Values estimated by a neural network for real and hypothetical materials

At the ML-HSE06 + spin-orbit coupling level, Si/Si0.84375Ge0.125Sn0.03125 on Ge(001) (remark: this method failed a lab check) shows an E$_v$(Si) - E$_v$(Si$_{0.84375}$Ge$_{0.125}$Sn$_{0.03125}$) of -0.09 eV.

According to ML-HSE06, Bi1 Cl1 Hg1 O2 (P2$_1$/m) has an estimated band gap of 3.11 eV.